Surrogate-model predictions for materials that may not exist

With an ML model of a dielectric-dependent hybrid+SOC, we obtain for Bi0.5La0.5ScO3/K0.5Ag0.5Ta0.75Sb0.25O3 on a (001) AgTaO3 substrate (remark: this method failed a lab check) a hole barrier from La0.5Bi0.5ScO3 into K0.5Ag0.5Ta0.75Sb0.25O3 of 1.01 eV.
With ML-r2SCAN+rVV10, we obtain for AgAl5Te8 (P-42m) a ΔHf of -0.47 eV/atom.
Calculations on a SiMo2C2(131) slab (C2/c) with an ML model of the study of adsorption in HSE06+D4 (starting from r2SCAN's structures) yield an adsorption energy E_ads of NH3 calculated using HSE06 with the D4 dispersion correction of -1.22 eV.
With ML-r²SCAN, we obtain for amorphous SiO2/HfO2 with an oxide layer of 75% In and 25% Sn (remark: a learned potential made the glass; this method failed a lab check; the HfO2 is largely crystalline) a Vth shift of -0.126 V.
Calculations on β-Al1.25In0.5Ga0.25O3/β-AlGa0.75In0.25O3 on a (−201) β-Al1.25In0.25Ga0.5O3 substrate with an ML model of a dielectric-dependent hybrid+SOC (remark: this method failed a lab check) yield an electron barrier from β-Al1.25In0.5Ga0.25O3 into β-AlIn0.25Ga0.75O3 of 0.03 eV.
Calculations on amorphous As45Ge10Se45 with an ML model of a learned potential yield a specific mass of 4.26 g/cm^3.
With an ML model of a dielectric-dependent hybrid+SOC, we obtain for β-Ga0.5Al1.5O3/β-In0.25Al0.75GaO3 on a (010) β-Ga2O3 substrate (remark: this method failed a lab check) a hole barrier from β-Al1.5Ga0.5O3 into β-Al0.75In0.25GaO3 of -0.14 eV.
With ML-r²SCAN, we obtain for a RhO2/InGaAs2 (001) stack an interface energy per unit area of -2.10 J/m^2.
Calculations on YMg4Be2In3O12 (Pmn2_1) with ML-r2SCANh (remark: without LO-TO splitting) yield an ω_max(Γ) of 828 cm⁻¹.
With ML-r²SCAN, we obtain for Sc2GeS5 (C2/m) (temperature: 300) an isotopically pure average lattice thermal conductivity at 300 K (r2SCAN, BTE) of 4.9 W/m-K.
Calculations on SrS2 (Immm) with ML-r2SCAN+rVV10 yield an estimated Eg of 1.40 eV.
With ML-r²SCAN, we obtain for a Cu2ZnSiI2Se2(100) slab (C2) a ΔE_H2O* (r2SCAN) of -0.64 eV.
Calculations on SrMg3Cu4Ge4Au (P3) with ML-r²SCAN yield an estimated Eg of 0.00 eV.
With ML-r2SCAN, from the Fermi surface, we obtain for Ti28Fe9Co21Ni5Pd5 (Cmm2) a ⟨ħω_p⟩ of 2.32 eV.
Calculations on LiTm5Hf2O12 (Amm2) with ML-r2SCAN0 yield a static dielectric constant κ of 12.4.
Calculations on Ti3Mn on ZrO2, interfacial oxygen 4.5 nm⁻² with ML-r²SCAN (remark: a learned potential made the glass; this method failed a lab check) yield an effective work function of 3.64 eV.